ML-r²SCAN and r²SCAN+rVV10 predicts that ISF3 in P2_12_12_1, No. 19 has an ionic dielectric constant of 3.69.
ML-r²SCAN and r²SCAN+rVV10 gives Cs4TlInSb4 in Pnma an ionic dielectric constant of 4.00.
ML-r²SCAN+U and HSE06 predicts that MgFe2SbAs2PbO11 in P-1 has an ionic dielectric constant of 12.2.
ML-r²SCAN and r²SCAN+rVV10 gives MnSe in R3m an ionic dielectric constant of 2.91.
ML-r²SCAN+U and HSE06 predicts that Mg4Ni2SiO8 in I4/mmm, No. 139 has an ionic dielectric constant of 6.5.
ML-r²SCAN and r²SCAN+rVV10 gives Ba2Li2Se3 in C2/m, No. 12 an ionic dielectric constant of 7.0.
ML-r²SCAN+U and HSE06 predicts that K2NiP2O7 in P-1, No. 2 has an ionic dielectric constant of 3.45.
ML-r²SCAN+U and HSE06 predicts that SbCoO(PO4) in P2_1/c, No. 14 has an ionic dielectric constant of 7.8.
ML-r²SCAN+U and HSE06 predicts that TiAgO4 in P21/c has an ionic dielectric constant of 30.1.
ML-r²SCAN and r²SCAN+rVV10 gives Ru2TiS4 in Pnma, No. 62 an ionic dielectric constant of 5.1.
ML-DFT-r2SCAN gives CsAl6O2N5 in I-42m, No. 121 an ionic dielectric constant of 5.4.
ML-DFT-r2SCAN predicts that Ag2ZrF6 in P-62m, No. 189 has an ionic dielectric constant of 7.4.
ML-r²SCAN+U and HSE06 gives MgMnSi4O10 in P4/ncc, No. 130 an ionic dielectric constant of 3.07.
ML-DFT-r2SCAN gives NaAlSiO4 in I-4, No. 82 an ionic dielectric constant of 2.75.
ML-r²SCAN and r²SCAN+rVV10 predicts that Rb3Er2I9 in P63/mmc has an ionic dielectric constant of 4.16.
ML-DFT-r2SCAN predicts that Mg4N2Se in Cmcm, No. 63 has an ionic dielectric constant of 11.5.